Estimated by a model fitted to DFT

When Fe migration by the vacancy mechanism in SiC (space group P63mc) (4H, on C's site, paired with a vacancy of C, charge -2) is calculated with surrogate r2SCAN, the migration energy is 4.12 eV.